Estimates, from a fitted model

ML-estimated volume modulus [gigapascals]
Au2Tb2Zn: 87
Cu6Si5: 123
Ba4In23: 37.5
NO6V3: 97
GeH3INiO7: 47.6
Cd0.06Mn0.94Te: 37.5
Ba2Sb: 28.0
Sr3Lu2CrO9: 129
Li6MnSe4: 38.8
As3Ba5: 33.7
Ta0.1W0.9B: 358
LiO2P: 36.3
Fe5P3: 175
BaSbI3S: 17.0
ordered Hf0.3Ti0.7Ru: 219
Fe1.49Pd1.51P: 162
W0.2Mo0.8B2: 301
CoH (cobalt monohydride): 196
La0.06Nd0.94CoO2.985: 173
Ti0.9Nb0.1B2 (space group P6/mmm, #191): 249
Cu5Ge3: 114
AgTe2: 47.1
Al0.75Ga0.25PO4: 35.7
FeO3P: 89
PrNb: 65
Mo0.4W0.6: 295
Gd0.1Er0.9Au3: 119
Hf2Ru (space group Pnnm, #58): 156
B2F8Ni: 25.5
Fe1.8Ga1.2Bi4: 62
Mg0.3Zn0.7S: 70
As12Co4La: 120